Surrogate-model predictions

Task: estimate the ML-predicted hybrid DFT (HSE06) result for the C–Ba complex ($\mathrm{C_{O}}$–$\mathrm{Ba_{Al}}$) in theta-Al$_2$O$_3$.
Answer: association energy ($\mathrm{Ba_{Al}}^{•}$ + $\mathrm{C_{O}}^{••••}$ → ($\mathrm{Ba_{Al}}$–$\mathrm{C_{O}}$)$^{•••••}$, isolated defects minus complex) 3.38 eV

Task: estimate the ML-estimated hybrid DFT (HSE06) result for Sn on Ge's site next to interstitial F in diamond-cubic Ge (Fd-3m) (remark: shallow levels aren't counted).
Answer: charge-state transition level (+/-) under the CBM 0.63 eV

Q: What does estimated hybrid DFT (HSE06) give for the Ga–B complex ($\mathrm{Ga_{Ge}}$–$\mathrm{B_{Ge}}$) in rutile GeO$_2$ (#136) (remark: shallow levels aren't counted)?
A: The charge-state transition level (+/0) referenced to the VBM is 0.05 eV.

Task: estimate the ML-predicted hybrid DFT (HSE06) result for the Cu–W complex ($\mathrm{Cu_{i}}$–$\mathrm{W_{Hf}}$) in monoclinic HfO$_2$ (#14) (remark: shallow levels aren't counted).
Answer: charge-state transition level (3+/2+) referenced to the VBM 2.59 eV

Task: estimate the ML-estimated hybrid DFT (HSE06) result for the Zn–Se complex ($\mathrm{Zn_{Mo}}$–$\mathrm{Se_{S}}$) in 2H-MoS$_2$ (#194).
Answer: association energy (neutral pair from neutral constituents, isolated defects minus complex) 0.19 eV

Task: estimate the ML-estimated hybrid DFT (HSE06) result for Mg on In's site next to interstitial O in bixbyite In2O3 (Ia-3) (remark: shallow levels aren't counted).
Answer: charge-state transition level (0/-) referenced to the VBM 1.71 eV

Task: estimate the surrogate hybrid DFT (HSE06) result for the Cl–Cl complex ($\mathrm{Cl_{i}}$–$\mathrm{Cl_{C}}$) in 4H-SiC (#186) (remark: shallow levels aren't counted).
Answer: charge-state transition level (0/-) referenced to the VBM 2.97 eV

Q: What does ML-predicted hybrid DFT (HSE06) give for In on B's site next to Si on B's site in BN (F-43m)?
A: The association energy ($\mathrm{In_{B}}^{×}$ + $\mathrm{Si_{B}}^{•}$ → ($\mathrm{In_{B}}$–$\mathrm{Si_{B}}$)$^{•}$, isolated defects minus complex) is -0.17 eV.

Task: estimate the ML-predicted hybrid DFT (HSE06) result for the Fe–Sr complex ($\mathrm{Fe_{i}}$–$\mathrm{Sr_{La}}$) in A-type La$_2$O$_3$.
Answer: association energy (neutral pair from neutral constituents, isolated defects minus complex) 3.34 eV

Task: estimate the ML-predicted hybrid DFT (HSE06) result for the C–Ti complex ($\mathrm{C_{i}}$–$\mathrm{Ti_{Al}}$) in wurtzite AlN.
Answer: association energy (E$_F$ at the CBM, isolated defects minus complex) 0.65 eV

Q: What does estimated hybrid DFT (HSE06) give for B on Ga's site next to Be on Ga's site in β-Ga2O3 (C2/m)?
A: The association energy ($\mathrm{B_{Ga}}^{×}$ + $\mathrm{Be_{Ga}}$′ → ($\mathrm{B_{Ga}}$–$\mathrm{Be_{Ga}}$)′, isolated defects minus complex) is 0.01 eV.

Q: What does ML-hybrid DFT (HSE06) give for the Li–Ga complex ($\mathrm{Li_{i}}$–$\mathrm{Ga_{O}}$) in Si$_2$N$_2$O (#36)?
A: The association energy ($\mathrm{Ga_{O}}^{•••}$ + $\mathrm{Li_{i}}^{•}$ → ($\mathrm{Ga_{O}}$–$\mathrm{Li_{i}}$)$^{••••}$, isolated defects minus complex) is -1.28 eV.

Q: What does surrogate hybrid DFT (HSE06) give for the Be–vacancy complex ($\mathrm{Be_{i}}$–$\mathrm{V_{Te}}$) in cubic ZnTe (remark: shallow levels aren't counted)?
A: The charge-state transition level (2+/0) referenced to the VBM is 1.41 eV.

Task: estimate the ML-predicted hybrid DFT (HSE06) result for the N–Mo complex ($\mathrm{N_{P}}$–$\mathrm{Mo_{In}}$) in ZB InP.
Answer: association energy ($\mathrm{Mo_{In}}^{×}$ + $\mathrm{N_{P}}^{×}$ → ($\mathrm{Mo_{In}}$–$\mathrm{N_{P}}$)$^{×}$, isolated defects minus complex) 0.4 eV

Q: What does surrogate hybrid DFT (HSE06) give for the vacancy–Y complex ($\mathrm{V_{Zn}}$–$\mathrm{Y_{Ga}}$) in InGaZnO$_4$ (#10) (ordered alloy phase) (remark: shallow levels aren't counted)?
A: The charge-state transition level (+/2-) referenced to the VBM is 1.26 eV.

Task: estimate the ML-predicted hybrid DFT (HSE06) result for the vacancy–La complex ($\mathrm{V_{Zr}}$–$\mathrm{La_{Zr}}$) in monoclinic ZrO$_2$ (#14).
Answer: association energy (E$_F$ at the CBM, isolated defects minus complex) -0.16 eV

Q: What does estimated hybrid DFT (HSE06) give for the Na–Li complex ($\mathrm{Na_{i}}$–$\mathrm{Li_{i}}$) in C (#227)?
A: The association energy (E$_F$ at midgap, isolated defects minus complex) is -0.59 eV.

Q: What does ML-hybrid DFT (HSE06) give for the Fe–Ca complex ($\mathrm{Fe_{i}}$–$\mathrm{Ca_{La}}$) in rhombohedral LaAlO$_3$?
A: The association energy ($\mathrm{Ca_{La}}$′ + $\mathrm{Fe_{i}}^{×}$ → ($\mathrm{Ca_{La}}$–$\mathrm{Fe_{i}}$)′, isolated defects minus complex) is 0.23 eV.

Q: What does surrogate hybrid DFT (HSE06) give for the F–Ag complex ($\mathrm{F_{i}}$–$\mathrm{Ag_{Si}}$) in diamond cubic Si (#227) (remark: shallow levels aren't counted)?
A: The charge-state transition level (+/0) referenced to the VBM is 0.44 eV.

Task: estimate the surrogate hybrid DFT (HSE06) result for the F–Be complex ($\mathrm{F_{i}}$–$\mathrm{Be_{Ga}}$) in zinc-blende GaAs (#216).
Answer: association energy ($\mathrm{Be_{Ga}}$′ + $\mathrm{F_{i}}$′ → ($\mathrm{Be_{Ga}}$–$\mathrm{F_{i}}$)′′, isolated defects minus complex) -0.3 eV

Task: estimate the ML-predicted hybrid DFT (HSE06) result for the Be–As complex ($\mathrm{Be_{i}}$–$\mathrm{As_{Si}}$) in low quartz (SiO$_2$).
Answer: association energy ($\mathrm{As_{Si}}$′ + $\mathrm{Be_{i}}^{••}$ → ($\mathrm{As_{Si}}$–$\mathrm{Be_{i}}$)$^{•}$, isolated defects minus complex) 4.23 eV

Task: estimate the ML-predicted hybrid DFT (HSE06) result for $\mathrm{N_{i}}$ diffusion in ordered Hf$_{0.5}$Zr$_{0.5}$O$_2$ (#7) (ordered ferroelectric, charge state -1).
Answer: migration barrier 1.03 eV

Task: estimate the ML-estimated DFT (r2SCAN) result for Mo migration by the vacancy mechanism in GaN (P63mc) (wurtzite, on Ga's site, paired with a vacancy of Ga, charge 0).
Answer: migration barrier 2.83 eV

Q: What does ML-estimated hybrid DFT (HSE06) give for Mg on Sc's site next to Re on Sc's site in cubic Sc2O3 (Ia-3)?
A: The association energy ($\mathrm{Mg_{Sc}}$′ + $\mathrm{Re_{Sc}}$′′ → ($\mathrm{Mg_{Sc}}$–$\mathrm{Re_{Sc}}$)′′′, isolated defects minus complex) is -0.34 eV.